# Output of a DFT surrogate for known or invented materials (not first-principles results)

Within ML-r²SCAN+rVV10 with HSE06 band edges, tetragonal MnAl (001)/tetragonal BaTiO3 (100) (remark: this method failed a lab check) is found to have a barrier height Φ_Bn of 0.2 eV.

tetragonal Mo5Si3 (101)/orthorhombic Ba2ZnBi2 (010) was studied in ML-r²SCAN+rVV10 with HSE06 band edges (remark: this method failed a lab check), where its barrier height Φ_Bn equals 0.1 eV.

tetragonal NbP (001)/orthorhombic OsAs2 (101) was studied in ML-r²SCAN+rVV10 with HSE06 band edges (remark: this method failed a lab check), where its barrier height Φ_Bn equals 0.7 eV.

fcc Cu (110)/orthorhombic perovskite NaMgF3 (001) was studied in ML-r²SCAN+rVV10 with HSE06 band edges (remark: this method failed a lab check), where its barrier height Φ_Bn equals 3.3 eV.

Within ML-r²SCAN+rVV10 with HSE06 band edges, hexagonal AuSn (10-10)/hexagonal CdSe (10-10) (remark: this method failed a lab check) is found to have a barrier height Φ_Bn of 0.2 eV.

B2 TbMg (110)/tetragonal Cu2CdGeSe4 (001) was studied in ML-r²SCAN+rVV10 with HSE06 band edges (remark: this method failed a lab check; 4f levels left out), where its barrier height Φ_Bn equals 0.3 eV.

Within ML-r²SCAN+rVV10 with HSE06 band edges, fcc Ag (110)/rock-salt CdO (100), fit 2 (remark: this method failed a lab check) is found to have a barrier height Φ_Bn of -0.7 eV.

Within ML-r²SCAN+rVV10 with HSE06 band edges, orthorhombic PtSi (100)/tetragonal Ba2CaWO6 (101) (remark: this method failed a lab check) is found to have a barrier height Φ_Bn of 1.0 eV.

Within ML-r²SCAN+rVV10 with HSE06 band edges, MAX-phase Ti2AlN (0001)/cubic K2SnCl6 (111) (remark: this method failed a lab check) is found to have a barrier height Φ_Bn of -0.2 eV.

Within ML-r²SCAN+rVV10 with HSE06 band edges, Fm-3m Ca(100) on P63/mmc WS2(0001) (remark: this method failed a lab check) is found to have a barrier height Φ_Bn of 0.4 eV.

orthorhombic ZrGe2 (010)/trirutile MgSb2O6 (100) was studied in ML-r²SCAN+rVV10 with HSE06 band edges (remark: this method failed a lab check), where its barrier height Φ_Bn equals -0.3 eV.

β-Ta2N (10-10)/cubic GeTe (100) was studied in ML-r²SCAN+rVV10 with HSE06 band edges (remark: this method failed a lab check), where its barrier height Φ_Bn equals 0.3 eV.

cubic SrPd2 (110)/tetragonal InGaSb2 (001) [zincblende (100)] was studied in ML-r²SCAN+rVV10 with HSE06 band edges (remark: this method failed a lab check), where its barrier height Φ_Bn equals 0.1 eV.

Within ML-r²SCAN+rVV10 with HSE06 band edges, hexagonal Ti3Se4 (10-10)/cubic Cu3NbSe4 (110) (remark: this method failed a lab check) is found to have a barrier height Φ_Bn of 0.7 eV.

Within ML-r²SCAN+rVV10 with HSE06 band edges, fcc Au (111)/monoclinic MnPS3 (001) (remark: this method failed a lab check) is found to have a barrier height Φ_Bn of 0.9 eV.

Within ML-r²SCAN+rVV10 with HSE06 band edges, L12 CuAu3 (110)/cubic Cu3NbS4 (110), fit 2 (remark: this method failed a lab check) is found to have a barrier height Φ_Bn of 1.1 eV.